To the reader: each result here is what a machine-learned model estimates the named functional would give, not a calculation or measurement. Some random noise has been added.

When interstitial Li where Zn (hcp) meets Si(111) (remark: an idealized interface) is treated with surrogate r2SCAN, the dopant segregation energy (best interface site relative to the semiconductor interior, negative if the interface is preferred) is -0.5 eV.
The value we adopt for the surrogate r2SCAN segregation energy per atom (most stable interface position minus a position inside the semiconductor) of substitutional Be on the Ge site at the Hf5Si3/Ge(110) interface (remark: an idealized interface) is -1.36 eV.
For the interfacial segregation energy of a single C atom replacing Si at the Si(001) face beneath a layer of AuCu3 (remark: an idealized interface), surrogate r2SCAN yields -0.2 eV.
Method: surrogate r2SCAN; property: dopant segregation energy (best interface site relative to the semiconductor interior, negative if the interface is preferred); structure: a single Cl interstitial at the boundary between Si(111) and a film of BaGe (remark: an idealized interface); value: -6.3 eV.
We consider one In atom in place of a host Si atom where Ni meets SiGe(110) (remark: an idealized interface), for which the surrogate r2SCAN interfacial dopant segregation energy is -0.9 eV.
In surrogate r2SCAN, the segregation energy (negative when the best interface site is more stable than a site inside the semiconductor) associated with Nb at an interstitial site located at the SiGe(110)/C49-TiSi2 boundary (remark: an idealized interface) is -2.5 eV.
